Machine-learning estimates, not calculations

Formula  Space group  System  Theory  Binding energy evaluated at the valence band's top [eV]
2H-WSe2  P63/mmc  1NN complex of Sr substituting for W with one Na atom in an interstitial position  estimated HSE06  0.27